Neural-network predictions for known or invented materials:

Compound, Symmetry, Case, Method, Remark, Result
amorphous Ge6P16Ta78 alloy, -, -, ML-r2SCAN, a learned potential made the glass, formation energy -0.23 eV/atom
MoRh2B(010) slab, "Cmcm, no. 63", -, ML-r2SCAN, -, work function 4.94 eV
Ni4ZnGa3, "R3, no. 146", -, "ML-r2SCAN, from the Fermi surface", -, mean plasma frequency 4.46 eV
F-43m AlP(110) on P-43m Cu3VS4(110), -, -, ML-r2SCAN+rVV10, this method failed a lab check, work of separation 1.01 J/m²
Cd4P2O9, P-3c1, (0001) surface, ML-r2SCAN, -, ionization energy 5.50 eV
a-Al0.52Si0.24La0.18Ti0.06O1.65, -, -, ML-r2SCAN, a learned potential made the glass, estimated gap with tail states 3.53 eV
Zn(0001)–La2SiO5(−101) interface, -, -, ML-r2SCAN+rVV10, this method failed a lab check, work of separation 0.70 J/m²
Sr8Ga2Ge, "C2/m, no. 12", -, ML-r2SCAN, -, phonon-limited resistivity at 300 K 120 μΩ cm
Y4TaO5(110) slab, "I4/m, no. 87", -, ML-PBEsol, -, surface energy 1.19 J/m2
HfMo4C5(10-10) slab, "P63/mmc, no. 194", -, ML-r2SCAN, -, surface energy 3.12 J/m2
Ni4B3 on c-BN(001), -, -, ML-r2SCAN with HSE06 band edges, this method failed a lab check, electron barrier 3.11 eV
ZnSe/AlAs0.5P0.4375Sb0.0625 heterostructure on GaAs(001), -, -, ML-HSE06+SOC, this method failed a lab check, electron barrier from the first layer into the second -0.05 eV